compound	space group	theory	result
thallium copper vanadium telluride Tl2CuVTe4	Fddd	ML-r2SCAN	ε_elec from r2SCAN 12.5
Na2CuHf(PO4)2(SO4)	Cc	ML-PBE0	high-frequency dielectric constant ε∞ 2.62
Na4TeO5	P1	ML-r2SCAN	high-frequency dielectric constant ε∞ 2.84
titanium tin oxide TiSnO4	P2/c	ML-r2SCAN	ε_elec from r2SCAN 5.21
Cr2S2ICl	Pmm2	ML-r2SCAN and r2SCAN+rVV10	high-frequency dielectric constant ε∞ 7.76
SrCdTe2Pd2O12	P-31c	ML-HSE06	high-frequency dielectric constant ε∞ 4.27
RbVAs2S7	C2	ML-HSE06	high-frequency dielectric constant ε∞ 5.00
C18H13N3O3	P-1	ML-HSE06	high-frequency dielectric constant ε∞ 3.18
CsLiHfTe3	Cmcm	ML-r2SCAN	ε_elec from r2SCAN 8.1
LiAgSiSe3	C2221	ML-r2SCAN	ε_elec from r2SCAN 5.88
Ba3TeS2	P-3m1	ML-r2SCAN and r2SCAN+rVV10	high-frequency dielectric constant ε∞ 4.82
K4HgCdAsP	R3m	ML-r2SCAN	ε_elec from r2SCAN 6.00